Surrogate-model predictions

* Fm3̄m SrF₂(110) covered by R3m BaTiO₃(112̄0): ML-estimated r²SCAN+rVV10 work of separation 0.91 J/m²